Estimates for ideal, clean interfaces

Task: estimate the ML-r²SCAN+rVV10 result for CaHBr(001) covered by PdSi(101) (remark: this method failed a lab check: work of separation).
Answer: work of separation 0.32 J/m²

Q: What does ML-r²SCAN+rVV10 give for Pm-3m PaIr3(111) on Pm-3m PrMg(110)?
A: The work of separation is 3.24 J/m².

Task: estimate the ML-r²SCAN+rVV10 result for Cu₃Au(111)/ZrC(110) (rock salt type) (remark: this method has passed no lab check, and failed one on pairs that react).
Answer: work of separation 3.52 J/m²

Q: What does ML-r²SCAN+rVV10 give for W₂B(101) covered by Nb₃Au(100)?
A: The work of separation is 5.23 J/m².

Q: What does ML-r²SCAN+rVV10 give for Al(100) covered by RuO₂(110)?
A: The work of separation is 3.42 J/m².

Q: What does ML-r²SCAN+rVV10 give for Pm-3m TlBr(110) on P-3m1 BaMg2As2(0001)?
A: The work of separation is 0.66 J/m².

Task: estimate the ML-r²SCAN+rVV10 result for LaGaO₃(110) covered by Te₂O₅(001).
Answer: work of separation 1.59 J/m²

Task: estimate the ML-r²SCAN+rVV10 result for Im-3m W(100) on Fm-3m Ir(111).
Answer: work of separation 6.16 J/m²